the AlAs<sub>1−x</sub>P<sub>x</sub> (x = 0.125)/InAs heterojunction, strained to InP (001) was studied in ML-HSE06 with spin–orbit coupling (remark: this method failed a lab check), where its band offset VBM(AlAs<sub>0.875</sub>P<sub>0.125</sub>) − VBM(InAs) equals -0.54 eV.
Within ML-HSE06 with spin–orbit coupling, the MgTe/Cd<sub>x</sub>Mg<sub>1−x</sub>Te (x = 0.5) heterojunction, strained to CdTe (110) (remark: this method failed a lab check) is found to have a band offset VBM(MgTe) − VBM(Cd<sub>0.5</sub>Mg<sub>0.5</sub>Te) of -0.36 eV.
Within ML-HSE06 with spin–orbit coupling, the In<sub>0.0625</sub>Al<sub>0.1875</sub>Ga<sub>0.75</sub>P/Al<sub>0.625</sub>Ga<sub>0.375</sub>As<sub>0.6875</sub>P<sub>0.3125</sub> heterojunction, strained to GaAs (001) (remark: this method failed a lab check) is found to have a band offset VBM(In<sub>0.0625</sub>Al<sub>0.1875</sub>Ga<sub>0.75</sub>P) − VBM(Al<sub>0.625</sub>Ga<sub>0.375</sub>As<sub>0.6875</sub>P<sub>0.3125</sub>) of 0.03 eV.
Within ML-HSE06 with spin–orbit coupling, the Al<sub>x</sub>Ga<sub>1−x</sub>N (x = 0.375)/In<sub>0.1875</sub>Al<sub>0.5</sub>Ga<sub>0.3125</sub>Sb heterojunction, strained to GaN (0001) (remark: this method failed a lab check) is found to have a band offset VBM(Al<sub>0.375</sub>Ga<sub>0.625</sub>N) − VBM(In<sub>0.1875</sub>Al<sub>0.5</sub>Ga<sub>0.3125</sub>Sb) of -2.03 eV.
Within ML-HSE06 with spin–orbit coupling, Al0.9375Ga0.0625As0.375Sb0.625/Al0.0625Ga0.9375Sb on AlSb(001) (remark: this method failed a lab check) is found to have a band offset VBM(Al<sub>0.9375</sub>Ga<sub>0.0625</sub>As<sub>0.375</sub>Sb<sub>0.625</sub>) − VBM(Al<sub>0.0625</sub>Ga<sub>0.9375</sub>Sb) of -0.48 eV.
Within ML-HSE06 with spin–orbit coupling, the AlAs/In<sub>0.125</sub>Al<sub>0.875</sub>As<sub>0.9375</sub>Sb<sub>0.0625</sub> heterojunction, strained to Ge (110) (remark: this method failed a lab check) is found to have a band offset VBM(AlAs) − VBM(In<sub>0.125</sub>Al<sub>0.875</sub>As<sub>0.9375</sub>Sb<sub>0.0625</sub>) of -0.29 eV.
Within ML-HSE06 with spin–orbit coupling, the Si/Zn<sub>0.25</sub>Cd<sub>0.375</sub>Mg<sub>0.375</sub>S heterojunction, strained to Si<sub>0.6875</sub>Ge<sub>0.3125</sub> (001) (remark: this method failed a lab check) is found to have a band offset VBM(Si) − VBM(Zn<sub>0.25</sub>Cd<sub>0.375</sub>Mg<sub>0.375</sub>S) of 1.53 eV.
the Si<sub>1−x</sub>Ge<sub>x</sub> (x = 0.4375)/Zn<sub>x</sub>Cd<sub>1−x</sub>S (x = 0.6875) heterojunction, strained to GaAs (001) was studied in ML-HSE06 with spin–orbit coupling (remark: this method failed a lab check), where its band offset VBM(Si<sub>0.5625</sub>Ge<sub>0.4375</sub>) − VBM(Zn<sub>0.6875</sub>Cd<sub>0.3125</sub>S) equals 1.58 eV.